crystal & space group & case & method & remark & result \\
\hline
K$_3$Y$_2$GaFe$_4$O$_{12}$(10$\bar{1}$1) slab & P$\bar{3}$m1 & - & ML-r²SCAN+U & - & ionization energy 4.2 eV \\
Be$_5$CdP$_2$S$_3$ & R3m & $\mathrm{Br_{S}}$ center & ML-r²SCAN+rVV10 with HSE06 band edges & further charges may be stable & (1+/0) thermodynamic transition level above the valence band edge 2.1 eV \\
Na$_3$AlO$_4$ & Pnma & - & ML-r²SCAN+U & - & formation energy -2.1 eV per atom \\
Ta$_3$ZnSi$_5$(100) slab & C2 & - & ML-PBEsol & - & WF 4.3 eV \\
TiCoSb (100)/CuGaS$_2$ (101) & - & - & ML-r²SCAN+rVV10 with HSE06 band edges & - & valence band step from the substrate to the film 0.3 eV \\
W6Mo4Tc3Ir & P4/mmm & - & ML-PBEsol & - & bulk modulus B 312 GPa \\
PbZr0.75Sn0.25O3/Ba0.5Sr0.5Zr0.75Sn0.25O3 on SrZr0.5Hf0.5O3(001) & - & - & an ML model of a dielectric-dependent hybrid + SOC & this method failed a lab check & conduction band step from the first layer to the second layer 1.4 eV \\
amorphous MgHfO$_x$N$_y$ (Mg:Hf = 55:45, O:N = 53:47) & - & - & ML-r²SCAN+rVV10 & a learned potential made the glass & Young's modulus 142 GPa \\